Machine-learning estimates, not calculations

P6/mmm YCo5(0001) on P63/mmc Sr(0001); ML-predicted r2SCAN+rVV10; work of separation: 2.4 J/m²